CeFe₄B₄ [P3m1] / ML-r2SCAN (remark: without LO-TO splitting) / top zone-centre optical mode: 804 cm^-1
EuSc2TaTiO9 [Pmma] / ML-PBEsol+U / electronic dielectric constant: 5.85
Amm2 BaTiO3(010) on P-4m2 InGaAs2(100) [zincblende (110)] / ML-r²SCAN+rVV10 with HSE06 band edges / valence band discontinuity ΔEv (positive if higher in BaTiO₃): -3.47 eV
W₂SeS₃ [Pm], Gd dopant on a W site (Gd_W) / ML-r²SCAN+rVV10 with HSE06 band edges (remark: further charges may be stable; 4f levels left out) / (−1/0) acceptor level above the valence band: 0.08 eV
CdZnTe₂ (100) (P-4m2) [zincblende (110)]/AlN (0001)A (P6₃mc) / ML-r²SCAN+rVV10 (remark: this method failed a lab check) / work of separation: 1.41 J m-2
GaP₀.₆₈₇₅Sb₀.₃₁₂₅/In₀.₁₂₅Ga₀.₈₇₅As₀.₈₇₅Sb₀.₁₂₅ interface on a (001) Hg₀.₁₂₅Mg₀.₈₇₅S substrate / ML-HSE06 + SOC (remark: this method failed a lab check) / conduction band discontinuity ΔEc (positive if higher in In₀.₁₂₅Ga₀.₈₇₅As₀.₈₇₅Sb₀.₁₂₅): -0.47 eV
I in Au at 550 K / ML-r2SCAN / intergranular segregation free energy: -0.71 eV
Al0.25Ga0.75As0.75P0.25/In0.0625Al0.875Ga0.0625As on GaAs(001) / ML-HSE06 + SOC (remark: this method failed a lab check) / conduction band discontinuity ΔEc (positive if higher in In₀.₀₆₂₅Al₀.₈₇₅Ga₀.₀₆₂₅As): -0.14 eV